Values estimated by a neural network for materials that may not exist.

Calculations on AgSn2Br5 in #140 with ML-r2SCAN+rVV10 yield a hole eff. mass of 1.58 m₀.

Calculations on CdSr2Se3 in #36 with ML-HSEsol yield a high-frequency relative permittivity of 4.76.

With ML-HSE06, we obtain for Er4H4SeS3O4 in #19 (remark: 4f levels left out) a predicted band gap Eg of 3.81 eV.

Calculations on glassy B12Fe73Si15 with ML-r2SCAN (remark: a learned potential made the glass) yield a formation energy per atom (E_form) of -0.04 eV per atom.

Calculations on the VSi2/diamond(110) interface with ML-r2SCAN yield an interface energy E_int of 4.06 J/m2.

With ML-r2SCAN+rVV10 with HSE06 band edges, we obtain for a ScBO3(10-14)/SnO2(101) stack a VBO (ScBO3 relative to SnO2) of -0.27 eV.

With ML-r2SCAN, we obtain for the Bi–Li exchange defect in Li6BiO12 in #148 (charge: 0) an antisite pair formation energy (nearby sites) of 1.85 eV.

With ML-r2SCAN+rVV10 with HSE06 band edges, we obtain for an As substitutional on Se in InSe in #194 (under the most favorable growth conditions for the defect) (remark: further charges may be stable) a ΔHf (EF = E_VBM + Eg/2) of 0.87 eV.

Calculations on the Os(0001)/ScPO4(100) interface with ML-r2SCAN+rVV10 with HSE06 band edges (remark: this method failed a lab check) yield a barrier height ΦBn of 2.35 eV.

Calculations on amorphous Ge23Ga11Se52S14 with ML-r2SCAN+rVV10 (remark: a learned potential made the glass) yield an elastic modulus (E) of 21.0 GPa.

Calculations on CaW6Cu6 in P-6 with ML-r2SCAN+rVV10 yield a shear modulus G of 73 GPa.

With ML-HSE06, we obtain for Mn3Tl4Fe2O9 in #146 a predicted band gap Eg of 1.92 eV.

With ML-r2SCAN, we obtain for OsBaSn2Sb2 in #99 a predicted band gap Eg of 0.00 eV.

Calculations on ZnScTlO4 in #141 with ML-HSE06 (remark: without LO-TO splitting) yield a highest-frequency Γ mode without LO–TO splitting of 624 1/cm.

Calculations on BaLa2CdSe5 in #140 with ML-r2SCAN+rVV10 yield a shear modulus G of 27.1 GPa.

With ML-r2SCAN, we obtain for CaV2O6·4H2O(0 1 -1) in #2 (from the bulk band edges) an IP of 7.53 eV.

With ML-r2SCAN, we obtain for Ca7La4B28Ru28Au in #12 a predicted band gap Eg of 0.00 eV.

Calculations on amorphous Zr47Nb19Hf17Al17 oxide with ML-r2SCAN+rVV10 (remark: a learned potential made the glass) yield an elastic modulus (E) of 131 GPa.

Calculations on Se vacancy migration in FeRh2Se4 in #12 (path: the easiest) with ML-r2SCAN+rVV10 on a learned potential's paths yield an activation energy for migration of 1.23 eV.

With ML-HSE06, we obtain for ZnInSbS in #31 an εs of 12.2.

Calculations on K3RbIn4Br16 in #52 with ML-r2SCAN and r2SCAN+rVV10 yield an εs of 6.14.

Calculations on a Ti substitutional on Ga in GaN in #186 with an ML model of the study of a defect (r2SCAN, against HSE06's band edges) (remark: further charges may be stable) yield a mid-gap defect formation energy in the most favourable chemical-potential limit of 0.31 eV.

With an ML model of the study of a defect (r2SCAN, against HSE06's band edges), we obtain for a Mg substitutional on In in In2AlP3 in #119 (remark: further charges may be stable) a mid-gap defect formation energy in the most favourable chemical-potential limit of 0.24 eV.

Calculations on CaH2At2 in #12 with ML-r2SCAN+rVV10 yield a predicted band gap Eg of 3.90 eV.

With ML-r2SCAN with HSE06 band edges, we obtain for the HfW2/Si(111) interface (remark: this method failed a lab check) a barrier height ΦBn of 0.34 eV.

With ML-r2SCAN+rVV10, we obtain for Al4GeO8 in P-4m2 an enthalpy of formation of -3.00 eV per atom.

Calculations on Pt3In2S2 in #199 with ML-r2SCAN (remark: without LO-TO splitting) yield a highest-frequency Γ mode without LO–TO splitting of 364 1/cm.

Calculations on amorphous As41Te15S20Se24 with ML-r2SCAN with HSE06's shift (remark: a learned potential made the glass; this method failed a lab check) yield a predicted band gap energy by the Tauc method of 1.29 eV.

With ML-r2SCAN, we obtain for Ba2Ga2O5 in Fmm2 an εs of 15.5.

Calculations on Ag4In3Sb(SeO4)8 in #12 with ML-HSE06 yield a predicted band gap Eg of 2.73 eV.

Calculations on AlHfMnWN5(0001) in #160 with ML-r2SCAN yield a specific surface energy of 1.29 J/m2.

Calculations on RaHfTe3 in #69 with ML-r2SCAN+rVV10 yield an enthalpy of formation of -1.39 eV per atom.